According to ML-r2SCAN, La9Y6P5Ru5 in Pma2 has an imaginary dielectric function ε_2 (interband only) at 1 eV of 30.6.
At the ML-r2SCAN level, Tb4AuIn in F-43m, #216 shows an imaginary dielectric function ε_2 (interband only) at 1 eV of 37.5.
At the ML-r2SCAN level, Sr2Ru6Zn in P-3m1, #164 shows an imaginary dielectric function ε_2 (interband only) at 1 eV of 43.2.
According to ML-r2SCAN, Nb2Pd2Zn in P4/mbm has an imaginary dielectric function ε_2 (interband only) at 1 eV of 41.4.
At the ML-r2SCAN level, YbCdZn in P-62m, #189 shows an imaginary dielectric function ε_2 (interband only) at 1 eV of 39.7.
At the ML-r2SCAN level, Mg2Au3ZnPd4 in P-4m2, #115 shows an imaginary dielectric function ε_2 (interband only) at 1 eV of 30.0.
At the ML-r2SCAN level, ordered Cd0.5Zn1.5PdGe in P3m1, #156 shows an imaginary dielectric function ε_2 (interband only) at 1 eV of 30.3.
According to ML-r2SCAN+rVV10, In10ZnBi4 in I4/m, #87 has an imaginary dielectric function ε_2 (interband only) at 1 eV of 66.